Estimated by a model fitted to DFT

[ML-estimated HSE06 hybrid DFT] rutile SnO2 [#136], magnesium on the tin site paired with nitrogen on the oxygen site (remark: shallow levels aren't counted): transition level (2-/0) above Ev = 1.97 eV
[ML-estimated HSE06 hybrid DFT] GaN, copper on the gallium site paired with a vacancy on the gallium sublattice (remark: shallow levels aren't counted): acceptor ionization energy (-/0) = 1.34 eV
[ML-estimated HSE06 hybrid DFT] c-BN, barium on the boron site paired with nickel on the boron site (remark: shallow levels aren't counted): double donor level (+/2+) above Ev = 0.25 eV
[ML-predicted HSE06 hybrid DFT] hexagonal La2O3, carbon on the lanthanum site paired with carbon on the lanthanum site (remark: shallow levels aren't counted): transition level (4+/5+) above Ev = 0.12 eV
[ML-HSE06 hybrid DFT] CaF2 [#225], silicon on the calcium site paired with titanium on the calcium site (remark: shallow levels aren't counted): transition level (0/2+) above Ev = 6.48 eV
[surrogate HSE06 hybrid DFT] monoclinic HfO2 [P21/c], Be on Hf's site next to La on Hf's site (remark: shallow levels aren't counted): double donor level (+/2+) above Ev = 0.16 eV
[surrogate HSE06 hybrid DFT] ZrHfO4 [#7], arsenic on the zirconium site paired with potassium at an interstitial site, ordered arrangement of the alloy atoms (remark: shallow levels aren't counted): transition level (0/2+) above Ev = 3.27 eV
[ML-predicted HSE06 hybrid DFT] monoclinic ZrO2 [P21/c], interstitial F next to interstitial Na (remark: shallow levels aren't counted): donor level (0/+) above Ev = 1.11 eV
[ML-HSE06 hybrid DFT] 4H-SiC [P63mc], F on Si's site next to interstitial F (remark: shallow levels aren't counted): double donor level (+/2+) above Ev = 1.21 eV
[estimated HSE06 hybrid DFT] Si, nitrogen on a lattice site paired with iron at an interstitial site (remark: shallow levels aren't counted): acceptor ionization energy (-/0) = 1.1 eV
[estimated HSE06 hybrid DFT] low quartz (SiO2), hafnium on the silicon site paired with beryllium at an interstitial site (remark: shallow levels aren't counted): transition level (0/2+) above Ev = 4.78 eV
[ML-estimated HSE06 hybrid DFT] Si2N2O [#36], barium on the silicon site paired with a vacancy on the nitrogen sublattice (remark: shallow levels aren't counted): double acceptor level (2-/-) above Ev = 5.25 eV